Estimates, from a fitted model

# ML-estimated atomic volume [Å³ per atom]; ML-estimated characteristic Debye temperature [K]; ML-estimated highest Γ-point phonon frequency [cm⁻¹]
Ca1 O5 Se1 Zr1 14.82, 370, 850
Ag3 F6 H4 N2 Nb1 11.94, 220, 2000
Co3 Ga4 13.17, 410, 290
orthorhombic Ga1 Se7 V1 W1 [#62] 25.4, 180, 400
As4 Co3 Cs2 O14 15.62, 300, 940
orthorhombic AsH$_6$CNO$_3$ [#61] 9.41, 290, 3100
NaSb(SO4)2 13.61, 300, 1200
rhombohedral H$_2$Mg(CO$_3$)$_2$ [#148] 9.34, 540, 2700
H5 Hg1 Nd1 O7 P1 11.10, 290, 2800
Bi1 Ga1 Mg1 S4 23.1, 260, 400
PIO2 [Pm-3m] 22.5, 190, 1200
La1 Se8 V6 19.07, 310, 280
monoclinic Eu1 F7 Si1 [#4] 13.02, 320, 810
Ge3 Mn3 Sm1 16.81, 360, 290
F6 Mn1 Mo1 14.37, 290, 620
triclinic Cr1 F1 H6 La7 O3 [#2] 16.97, 290, 1000
VCr2H16C6Br2O 10.71, 290, 3000
ordered Rb$_{0.5}$Li$_{3.5}$V$_2$O$_7$ 12.55, 430, 970
Br1 Cl2 Fe1 H2 S6 21.5, 190, 1500
Cl6 Cs1 Na1 Si1 27.9, 170, 500
Sr$_2$CuTe$_{0.17}$W$_{0.83}$O$_6$ 12.41, 370, 850
Al2 P2 Sr1 22.7, 430, 440
Ag1 N4 O4 Rb3 Zr4 16.66, 340, 800
La3Nd2Tl11Se13 29.7, 150, 180